ML-r2SCAN predicts that Ti28Nb7Co8Tc2 [P4/mmm] has a K/G of 2.54.
ML-r2SCAN predicts that Ba3Zn2Ga3 [Cmcm, orthorhombic] has a reflectivity (633 nm) of 49.1 %.